As (01-12)–1L-MoS₂ interface by ML-r2SCAN+rVV10 => unrelaxed work of separation W_sep 0.38 J m⁻²
1T-TaS₂–1L-SnSe₂ interface by ML-r2SCAN+rVV10 => unrelaxed work of separation W_sep 0.25 J m⁻²
As (0001)–1L-BiOI interface by ML-r2SCAN+rVV10 => unrelaxed work of separation W_sep 0.23 J m⁻²
HfTe₂–1L-antimonene interface by ML-r2SCAN+rVV10 => unrelaxed work of separation W_sep 0.22 J m⁻²
PdTe₂–1L-GaSe interface by ML-r2SCAN+rVV10 => unrelaxed work of separation W_sep 0.25 J m⁻²
IrTe₂–1L-WSe₂ interface by ML-r2SCAN+rVV10 => unrelaxed work of separation W_sep 0.32 J m⁻²
monolayer PbI2 on Ti(0001) by ML-r2SCAN+rVV10 => unrelaxed work of separation W_sep 3.08 J m⁻²
monolayer MoSSe (Se side down) on Hf(0001) by ML-r2SCAN+rVV10 => unrelaxed work of separation W_sep 2.12 J m⁻²